All values below are estimates from a machine-learned model of what the named method would give, not calculations or measurements. Some random noise has been added.

Applied to Fe in an interstitial position complexed with Ta in an interstitial position in InGaZnO4 (P2/m, modeled as an ordered alloy), surrogate hybrid DFT (HSE06) gives the pairing energy (neutral defects, energy cost of separating the pair) as 0.6 eV.
With exchange and correlation described by surrogate DFT (r2SCAN), the work of adhesion (energy per area to part the interface into relaxed surfaces, leaving the impurity where the energy is lower) for Ta (110) on HfO2 (110) (polar orthorhombic hafnia type) with S impurities at 1.2e15 cm⁻² where the two meet (remark: not checked against measurements) is 0.09 J/m^2.
The binding energy (positive if they attract) (between neutral defects) that surrogate hybrid DFT (HSE06) assigns to the (Cr<sub>i</sub> + Se<sub>Ge</sub>) complex in zinc-blende Si<sub>0.5</sub>Ge<sub>0.5</sub> (ordered alloy) is 0.6 eV.
Result for Cu (111) on orthorhombic perovskite-type LaGaO3 (100) with a sheet density of 9.4e14 Si atoms per cm² trapped beneath the film (remark: this method failed a lab check: a work of adhesion's change between two substrates), surrogate r²SCAN+rVV10 level, relaxed work of separation: 1.73 J/m^2.
The surrogate r²SCAN+rVV10 result for the interfacial work of separation of a layer of Al (001) on a substrate of aluminium diboride-type MgB2 (10-11) with O at 13.3 atoms per nm² sandwiched between them (remark: this method has passed no lab check, and failed one on pairs that react) is 0.63 J/m^2.
The value we adopt for the surrogate hybrid DFT (HSE06) pair binding energy (neutral pair from neutral constituents, energy cost of separating the pair) of the zirconium–cobalt complex (Zrᵢ–Coᵢ) in gallium monophosphide is 1.8 eV.
For a vacancy whose nearest neighbours include one In and three Ga in Si, the total binding energy (neutral cluster relative to all its separate neutral parts, positive if bound) expected from surrogate hybrid DFT (HSE06) is 5.7 eV.
Checked the surrogate hybrid DFT (HSE06) binding energy E<sub>b</sub> (neutral defects, isolated defects minus complex) for the vacancy–Al complex (V<sub>N</sub>–Al<sub>i</sub>) in AlN (aluminium nitride) and got about 2.1 eV.
For the W interstitial at the interface between Nb6C5 and Si (111) (remark: an idealized interface), surrogate DFT (r2SCAN) gives the interfacial dopant segregation energy as about -2.8 eV.
Estimated segregation energy (final minus initial energy as the dopant leaves the semiconductor interior for the best interface site) for the Ta/Ge (110) interface with the Ta_i defect (remark: an idealized interface) (surrogate DFT (r2SCAN)): -4.7 eV.
Surrogate hybrid DFT (HSE06) complex binding energy (positive if bound) for neutral defects for indium at the silicon position neighboring a scandium interstitial (In(Si)–Sc(i)) in zircon-type ZrSiO4: about 6.8 eV.
